Approximate values from a learned model for real and hypothetical materials:

WTi5 [P6322], Ti migration by the vacancy mechanism, path: the easiest; ML-r2SCAN on a learned potential's paths; E_m: 0.55 eV
MgAl₂O₄ [Fd-3m], Va(Mg) migration, ion charge: 2, path: the easiest; ML-r2SCAN on a learned potential's paths; E_m: 0.69 eV
MgSc₂O₄ [Pnma], Va(O) migration, ion charge: -2, path: the easiest; ML-HSE06 on a learned potential's paths; E_m: 0.49 eV
La₃AsO₇ [Cmcm], Va(La) migration, ion charge: 3, path: the easiest; ML-r2SCAN on a learned potential's paths; E_m: 1.86 eV